Machine-learning estimates, not calculations

{"compound": "rhombohedral LaAlO3", "system": "complex of Ga at an Al site and a Sc atom occupying an Al site", "method": "estimated HSE06", "binding energy at E_F = the valence band's top [eV]": 0.13}
{"compound": "ZnO", "space_group": "P63mc", "system": "Fe interstitial, q = +1, wurtzite", "method": "estimated r2SCAN", "migration energy [eV]": 0.51}